Learned estimates of DFT results (not first-principles results):

When Ge5As3 [No. 140] is calculated with ML-r2SCAN, the plasma frequency is 4.28 eV.
We ran ML-r2SCAN+rVV10 on Ba2MgBiSb [Cmc21] (at 300 K) and found that its isotopically pure lattice thermal conductivity is 1.67 W/(m K).
When Mg0.32In0.27Sn0.27W0.14O1.69 glass is calculated with ML-r2SCAN+rVV10 (remark: a learned potential made the glass), the formation energy is -2.16 eV/atom.
When Ra2BiRhO6 [No. 225] is calculated with ML-r2SCAN, the plasma frequency is 1.79 eV.
When P-6m2 WN(10-10) on R-3 ZnSnF6(01-12) is calculated with ML-r2SCAN+rVV10 with HSE06 band edges (remark: this method failed a lab check), the electron barrier is 0.38 eV.
We ran ML-r2SCAN on SrLaO2 [P6/mmm] and found that its shear modulus is 59 GPa.
We ran ML-r2SCAN on amorphous SiO2/HfO2 with an oxide layer of 75% Ce and 25% Sm (remark: a learned potential made the glass; this method failed a lab check; the HfO2 is largely crystalline) and found that its threshold shift is -0.476 V.
We ran ML-r2SCAN on amorphous SiO2/HfO2 with a mixed-oxide dipole layer (75% Ba, 25% Ho) (remark: a learned potential made the glass; this method failed a lab check; the HfO2 is largely crystalline) and found that its threshold shift is -1.149 V.
When the Bi4SnTe7 (01-12) surface [No. 164] is calculated with ML-r2SCAN, the ionization energy is 4.91 eV.
We ran ML-r2SCAN, quasi-harmonic to first order on LaIr5 [No. 191] and found that its mean linear thermal expansion at 300 K by r2SCAN is 8.1 10⁻⁶/K.
When trigonal Ta2C (10-10)/orthorhombic AlTaO4 (010) is calculated with ML-r2SCAN+rVV10 (remark: this method failed a lab check), the work of separation is 2.54 J/m².
We ran ML-r2SCAN with HSE06 band edges on GaAs (001) covered by TiOs (remark: this method failed a lab check) and found that its electron barrier is 0.53 eV.
We ran ML-r2SCAN+rVV10 on Mo(AsO4)2 [P-3m1] and found that its electron effective mass is 0.80 electron masses.
When the PtSnS3 (11-20) surface [No. 160] is calculated with ML-r2SCAN, the work function is 5.32 eV.
When ThCoH3 [No. 63] is calculated with ML-r2SCAN, the predicted band gap is 0.00 eV.
We ran ML-r2SCAN with HSE06 band edges on Ga on S's site in Sr3B2S6 [C2/c] (remark: further charges may be stable) and found that its transition level above valence band (+1/0) is 1.77 eV.
When SrMgCr2O8 [No. 164] is calculated with ML-r2SCAN, the electron effective mass is 5.0 electron masses.
When the cubic NaBr (100)/cubic CeO2 (110) heterojunction is calculated with ML-r2SCAN+rVV10 with HSE06 band edges, the valence offset (film less substrate) is 0.35 eV.
We ran ML-r2SCAN+D3 on amorphous Sb20Se64Te16 (remark: a learned potential made the glass) and found that its formation energy is -0.03 eV/atom.
When CaGa2SiO6 [No. 69] is calculated with ML-HSE06, the electronic permittivity is 3.16.
When Fe0.63Si0.14H0.12N0.11 glass (ρ = 3.127 g/cm³) is calculated with ML-r2SCAN+rVV10 (remark: a learned potential made the glass), the Young's modulus is 304 GPa.
We ran ML-r2SCAN+rVV10 on cubic YSe (100)/cubic LaPd3 (111) (remark: this method failed a lab check) and found that its work of separation is 1.71 J/m².
When Rh(001) on PtSi(011) (MnP structure) is calculated with ML-r2SCAN+rVV10 (remark: this method failed a lab check), the work of separation is 4.19 J/m².
When Bi2Te3 [R-3m] is calculated with ML-r2SCAN+rVV10, quasi-harmonic to first order, the mean linear thermal expansion at 300 K by r2SCAN is 13.5 10⁻⁶/K.